Estimated by a model fitted to DFT

| compound | functional | remark | work of separation W_sep [J/m²] |
|---|---|---|---|
| Fm-3m Ag(111) on P42/mnm Ti2N(110) | surrogate r²SCAN+rVV10 | - | 2.77 |
| Cu₆Sn₅ (100) (C2/c)/Pt (111) (Fm-3m) junction | surrogate r²SCAN+rVV10 | - | 3.28 |
| BeTe (100) (F-43m)/GeTe (100) (Fm-3m) junction | surrogate r²SCAN+rVV10 | - | 0.44 |
| P-6m2 LiPd(10-11) on F-43m GaAs(110) | surrogate r²SCAN+rVV10 | this method failed a lab check: work of separation | 1.6 |
| Fd-3m YIr2(100) on P4/mmm TaRu(111) | surrogate r²SCAN+rVV10 | - | 4.94 |
| Nb (110) (Im-3m)/BaSrTi₂O₆ (110) (I4mm) [perovskite (100)] junction | surrogate r²SCAN+rVV10 | this method failed a lab check: work of separation | 3.04 |
| TaN (10-10) (P-62m)/HoS (100) (Fm-3m) junction | surrogate r²SCAN+rVV10 | - | 2.47 |
| ZrW₂ (111) (Fd-3m)/Pt₃Ge (101) (I4/mcm) junction | surrogate r²SCAN+rVV10 | - | 5.55 |
| Pm-3m NbRh3(100) on Cmcm NiB(111) | surrogate r²SCAN+rVV10 | - | 4.69 |
| Ba₂PbO₄ (112) (I4/mmm)/CaPtO₃ (010) (Cmcm) junction | surrogate r²SCAN+rVV10 | - | 2.59 |
| R-3m Pt2Te3(0001) on Fm-3m CeO2(111) | surrogate r²SCAN+rVV10 | this method failed a lab check: work of separation | 0.51 |
| Ga(010) on LiYF4(101) (scheelite structure) | surrogate r²SCAN+rVV10 | this method failed a lab check: a work of adhesion's change between two substrates | 0.38 |
| Ba (110) on TaSi₂ (11−21) | surrogate r²SCAN+rVV10 | this method has passed no lab check, and failed one on pairs that react | 1.85 |
| P63/mmc Hf2S(10-12) on Fm-3m NaF(100) | surrogate r²SCAN+rVV10 | this method failed a lab check: work of separation | 0.95 |
| Pm-3m RuAl(111) on Pm-3n W(100) | surrogate r²SCAN+rVV10 | - | 6.1 |
| Sr₃P₂O₈ (01-12) (R-3m)/Ho₂O₃ (110) (Ia-3) junction | surrogate r²SCAN+rVV10 | - | 1.6 |